Estimated by a model fitted to DFT

Within surrogate r²SCAN+rVV10, the cubic RhSi (100)/tetragonal In (001) interface is found to have a work of separation per unit area of 1.8 J/m2. Within surrogate r²SCAN+rVV10, the cubic Mo3Ge (100)/cubic Ni (110) interface is found to have a work of separation per unit area of 4.79 J/m2. R-3m PtCoO2(0001) on P-421c Pd4S(001) was studied in surrogate r²SCAN+rVV10, where its work of separation per unit area equals 4.36 J/m2. the cubic Ni3Ge (100)/hexagonal TaB2 (10-12) interface was studied in surrogate r²SCAN+rVV10, where its work of separation per unit area equals 5.26 J/m2. Within surrogate r²SCAN+rVV10, P21/m Ir4Si5(001) on P21/m ZrTe3(10-1) is found to have a work of separation per unit area of 1.3 J/m2. Fm-3m TbAs(100) on Pm-3m Na3OCl(100) was studied in surrogate r²SCAN+rVV10 (remark: this method failed a lab check: work of separation), where its work of separation per unit area equals 1.15 J/m2. Within surrogate r²SCAN+rVV10, the cubic TbHg (111)/cubic PbTe (110) interface (remark: this method failed a lab check: work of separation) is found to have a work of separation per unit area of 1.82 J/m2. the Pt (001)–HfSiO4 (101) (zircon structure) interface was studied in surrogate r²SCAN+rVV10 (remark: this method failed a lab check: a work of adhesion's change between two substrates), where its interface separation energy equals 1.49 J/m2. P6/mmm FeSn(20-21) on I4/mmm Sr4P2O(110) was studied in surrogate r²SCAN+rVV10 (remark: this method failed a lab check: work of separation), where its work of separation per unit area equals 0.85 J/m2. Within surrogate r²SCAN+rVV10, the cubic FeNi3 (110)/cubic Rb2PbCl6 (110) interface (remark: this method failed a lab check: work of separation) is found to have a work of separation per unit area of 1.7 J/m2. the tetragonal WSi2 (001)/orthorhombic ThSe2 (001) interface was studied in surrogate r²SCAN+rVV10 (remark: this method failed a lab check: work of separation), where its work of separation per unit area equals 1.43 J/m2. I4/mmm Mn2Au(110) on Pmc21 AlInN2(100) [wurtzite (11-20)] was studied in surrogate r²SCAN+rVV10 (remark: this method failed a lab check: work of separation), where its work of separation per unit area equals 2.05 J/m2. the cubic V3Sb (110)/cubic BaTe (100) interface was studied in surrogate r²SCAN+rVV10 (remark: this method failed a lab check: work of separation), where its work of separation per unit area equals 1.36 J/m2. Within surrogate r²SCAN+rVV10, I4/mmm TiH2(101) on I4/mcm Mo5Si3(101) is found to have a work of separation per unit area of 3.04 J/m2. the tetragonal BaCu2O2 (001)/tetragonal Pb2ZrTiO6 (100) [perovskite (110)] interface was studied in surrogate r²SCAN+rVV10, where its work of separation per unit area equals 1.31 J/m2. Within surrogate r²SCAN+rVV10, P63/mmc Na3Sb(10-10) on Cmcm CsCuO(100) is found to have a work of separation per unit area of 0.44 J/m2. Within surrogate r²SCAN+rVV10, the orthorhombic Ag3Sn (100)/hexagonal SrP (10-10) interface (remark: this method failed a lab check: work of separation) is found to have a work of separation per unit area of 1.27 J/m2. the cubic LaPd3 (100)/orthorhombic BiInO3 (110) interface was studied in surrogate r²SCAN+rVV10 (remark: this method failed a lab check: work of separation), where its work of separation per unit area equals 1.59 J/m2. Within surrogate r²SCAN+rVV10, Pd(111) on HfC(110) (rock salt structure) (remark: this method has passed no lab check, and failed one on pairs that react) is found to have an interface separation energy of 4.65 J/m2. R-3m Bi4Se3(0001) on P-3m1 Sb2Te(0001) was studied in surrogate r²SCAN+rVV10, where its work of separation per unit area equals 0.48 J/m2. Within surrogate r²SCAN+rVV10, the hexagonal Zr2InN (0001)/tetragonal TaTe4 (100) interface is found to have a work of separation per unit area of 2.22 J/m2. the cubic LaMg (100)/cubic SrPd2 (100) interface was studied in surrogate r²SCAN+rVV10, where its work of separation per unit area equals 2.46 J/m2. the rhombohedral Ba3As2O8 (01-12)/cubic Ge (110) interface was studied in surrogate r²SCAN+rVV10, where its work of separation per unit area equals 0.76 J/m2. the hexagonal BaAg5 (0001)/tetragonal Nb5Si3 (101) interface was studied in surrogate r²SCAN+rVV10, where its work of separation per unit area equals 2.28 J/m2.